Q: What does ML-r2SCAN+U give for Fe and Sr on each other's sites in Sr2FeO3Cl (P4/nmm, No. 129) (charge: 0)?
A: The ΔE for site exchange of a nearby atom pair is 4.33 eV.

Q: What does ML-r2SCAN+rVV10 with HSE06 band edges give for cubic BP(110) on top of orthorhombic Ca2SnO4(010), fit 2?
A: The valence band offset Ev(BP) − Ev(Ca2SnO4) is 2.70 eV.

Task: estimate the ML-r2SCAN result for glassy Ge40Sb12W4Se44 (remark: a learned potential made the glass).
Answer: static dielectric constant 21.8

Task: estimate the ML model of a dielectric-dependent hybrid + SOC result for β-AlIn0.25Ga0.75O3/β-Al0.75In0.5Ga0.75O3 on β-Ga2O3(001) (remark: this method failed a lab check).
Answer: conduction band offset Ec(β-Al0.75In0.5Ga0.75O3) − Ec(β-AlIn0.25Ga0.75O3) -0.48 eV

Q: What does ML-r2SCAN give for Sc2SnSe (R-3m, No. 166)?
A: The mean linear CTE at 300 K is 12.8 10⁻⁶/K.

Q: What does ML-r2SCAN give for Pd12Cu6Bi (11-20) (R-3, No. 148)?
A: The workfunction is 4.66 eV.

Task: estimate the ML-r2SCAN result for CaMnGa4 (Pmma, No. 51).
Answer: ħω_p 3.22 eV

Task: estimate the ML-r2SCAN result for Al4TiTe4 (P-43m, No. 215) (temperature: 300).
Answer: κL (avg., isotopically pure, 300 K, r2SCAN-BTE) 8.2 W/(m·K)